Estimated by a model fitted to DFT

formula & space group & case & theory & migration barrier [eV] \\
\hline
Ge & Fd-3m & Hf migration by the vacancy mechanism, diamond-cubic, on Ge's site, paired with a vacancy of Ge, charge -2 & ML-DFT-HSE06 & 1.76 \\
AlAs & - & silicon interstitial migration, 2+ charge state & surrogate DFT-r2SCAN & 1.1 \\
SiO2 & P3221 & Cu migration by the interstitial mechanism, α-quartz, charge 0 & ML-predicted DFT-r2SCAN & 0.13 \\
C & Fd$\bar{3}$m & lutetium interstitial migration, diamond-cubic, 3+ charge state & ML-estimated DFT-HSE06 & 2.8 \\
SiC & P6$_3$mc & V$_{C}$-mediated Zr$_{C}$ diffusion, 4H, neutral charge state & ML-predicted DFT-r2SCAN & 5.14 \\
BN & F-43m & Lu migration by the interstitial mechanism, zinc-blende, charge +1 & estimated DFT-r2SCAN & 2.09 \\
LaAlO$_3$ & R$\bar{3}$c & lutetium interstitial migration, rhombohedral, 3+ charge state & ML-estimated DFT-r2SCAN & 2.38 \\
TiO$_2$ & I4$_1$/amd & phosphorus interstitial migration, anatase, 1+ charge state & ML-estimated DFT-HSE06 & 1.44 \\
Sc$_2$O$_3$ & Ia$\bar{3}$ & V$_{Sc}$-mediated Fe$_{Sc}$ diffusion, bixbyite, 2+ charge state & ML-DFT-HSE06 & 2.97 \\
GaP & F-43m & Sn migration by the interstitial mechanism, zinc-blende, charge +2 & surrogate DFT-r2SCAN & 1.36 \\
HfO$_2$ & P2$_1$/c & cobalt interstitial migration, monoclinic, 1+ charge state & estimated DFT-HSE06 & 2.98 \\
ZrO$_2$ & P4$_2$/nmc & ruthenium interstitial migration, tetragonal, neutral charge state & estimated DFT-r2SCAN & 1.83 \\
Ir & - & V$_{Ir}$-mediated Nb$_{Ir}$ diffusion & estimated DFT-r2SCAN & 2.46 \\
Al$_2$O$_3$ & R$\bar{3}$c & V$_{Al}$-mediated Sr$_{Al}$ diffusion, corundum, 4- charge state & estimated DFT-HSE06 & 2.57 \\
ZnSe & - & tin interstitial migration, neutral charge state & surrogate DFT-r2SCAN & 0.74 \\
GaSb & - & palladium interstitial migration, 2+ charge state & surrogate DFT-HSE06 & 0.58 \\
BAs & F$\bar{4}$3m & V$_{B}$-mediated La$_{B}$ diffusion, zinc-blende, 1+ charge state & estimated DFT-r2SCAN & 4.28 \\
WS$_2$ & P6$_3$/mmc & chlorine interstitial migration, bulk 2H, 1+ charge state & ML-DFT-r2SCAN & 0.89 \\
NiSi & Pnma & N migration by the vacancy mechanism, orthorhombic, on Si's site, paired with a vacancy of Si & ML-estimated DFT-r2SCAN & 1.57 \\
In2O3 & Ia-3 & Fe migration by the vacancy mechanism, bixbyite, on In's site, paired with a vacancy of In, charge -2 & surrogate DFT-HSE06 & 2.11 \\
Ga$_2$O$_3$ & C2/m & niobium interstitial migration, β-phase, 2+ charge state & surrogate DFT-r2SCAN & 1.13 \\
YOF & R$\bar{3}$m & antimony interstitial migration, rhombohedral, 1- charge state & ML-DFT-r2SCAN & 1.17 \\
ZnS & F$\bar{4}$3m & lanthanum interstitial migration, zinc-blende, 3+ charge state & ML-DFT-r2SCAN & 1.29 \\
ZnTe & - & platinum interstitial migration, neutral charge state & ML-DFT-r2SCAN & 0.52 \\